NASICON-type CsZr₂(PO₄)₃ was studied in ML-DFT-r2SCAN, where its hole effective mass mh* equals 3.3 mₑ.

Be₃TeSe₂ (space group P3₁) was studied in ML-r2SCAN+rVV10, where its hole effective mass mh* equals 0.60 mₑ.

KUO₃I (space group P2₁/m) was studied in ML-DFT-r2SCAN, where its hole effective mass mh* equals 2.32 mₑ.

Ag₂NO(P₂O₇) (space group P2₁/c) was studied in ML-r2SCAN+U, where its hole effective mass mh* equals 7.3 mₑ.

Within ML-DFT-r2SCAN, KGaFe₂Mo₄Se₁₁ (space group P1) is found to have a hole effective mass mh* of 5.3 mₑ.

CsSc2TaH2Cl11 (space group P-1) was studied in ML-r2SCAN+rVV10, where its hole effective mass mh* equals 21.7 mₑ.

Fr₂KLuSb₂ (space group Ibam) was studied in ML-r2SCAN+rVV10, where its hole effective mass mh* equals 0.91 mₑ.

MnNi₂Sb₆S₁₅ (space group Aem2) was studied in ML-r2SCAN+rVV10, where its hole effective mass mh* equals 2.10 mₑ.

CuZnGe2O6 (space group C2/c) was studied in ML-DFT-r2SCAN, where its hole effective mass mh* equals 7.9 mₑ.

LaCa4O(BO3)3 (space group Cm) was studied in ML-DFT-r2SCAN, where its hole effective mass mh* equals 3.04 mₑ.

Within ML-r2SCAN+rVV10, CH₃EuO₇Se (space group P4₃) is found to have a hole effective mass mh* of 10.8 mₑ.

Within ML-r2SCAN+rVV10, K₆Ga₂Te₃Ru₉S₁₂ (space group Fmmm) is found to have a hole effective mass mh* of 1.54 mₑ.

Ag₂PbGeS₄ (space group Ama2) was studied in ML-r2SCAN+rVV10, where its hole effective mass mh* equals 0.84 mₑ.

InAl₂P₃ (space group Imm2) was studied in ML-r2SCAN+rVV10, where its hole effective mass mh* equals 0.54 mₑ.

BiCuNb2O7Cl (space group Pbam) was studied in ML-DFT-r2SCAN, where its hole effective mass mh* equals 5.4 mₑ.

K₃V₂BiPbO₉ (space group Pmm2) was studied in ML-r2SCAN+rVV10, averaged at 300 K, where its average effective mass of holes equals 2.46 mₑ.

CaTiO₃ (space group I4/mcm) was studied in ML-DFT-r2SCAN, where its hole effective mass mh* equals 1.94 mₑ.

Within ML-DFT-r2SCAN, KCu2H3Se2O10 (space group C2/m) is found to have a hole effective mass mh* of 7.0 mₑ.

Within ML-r2SCAN+rVV10, Ga₂LaSe₄Br (space group C2/m) is found to have a hole effective mass mh* of 0.93 mₑ.

Within ML-DFT-r2SCAN, BaRa₂Mg₆P₆ (space group C2) is found to have a hole effective mass mh* of 0.85 mₑ.

Within ML-r2SCAN+rVV10, C₁₂H₁₂Br₆Cu₂Zr (space group P2₁/m) is found to have a hole effective mass mh* of 5.8 mₑ.

Li₅K₂Ag₈V₅O₂₀ (space group C2) was studied in ML-r2SCAN+rVV10, without spin-orbit coupling, averaged at 300 K, over all directions, where its average effective mass of holes equals 2.29 mₑ.

Within ML-DFT-r2SCAN, BiTiBO₅ (space group C2/c) is found to have a hole effective mass mh* of 1.07 mₑ.

Within ML-r2SCAN+U, SrCa3V4S12 (space group Pm) is found to have a hole effective mass mh* of 2.63 mₑ.

Na₂Ca₃Ta₂O₉ (space group R32) was studied in ML-DFT-r2SCAN, where its hole effective mass mh* equals 5.3 mₑ.

Within ML-r2SCAN+rVV10, C6H4RbNO2 (space group P21/c) is found to have a hole effective mass mh* of 9.9 mₑ.

Within ML-DFT-r2SCAN, ZrAuIn (space group F-43m) is found to have a hole effective mass mh* of 1.08 mₑ.

BaGa₄Se₇ (space group Pc) was studied in ML-DFT-r2SCAN, where its hole effective mass mh* equals 1.44 mₑ.

Within ML-DFT-r2SCAN, LaZrO3 (space group P31) is found to have a hole effective mass mh* of 1.79 mₑ.

Within ML-HSE06 with spin-orbit coupling where it matters, averaged at 300 K, over all directions, Cd₂GaAsS₂ (space group P3m1) (carriers: holes) is found to have an average hole effective mass (HSE06) of 0.51 mₑ.

Within ML-DFT-r2SCAN, SnSr3Al2Ti2O12 (space group R3m) is found to have a hole effective mass mh* of 1.92 mₑ.

Within ML-r2SCAN+U, Mn₃TiSb₂(PO₄)₆ (space group P1) is found to have a hole effective mass mh* of 12.5 mₑ.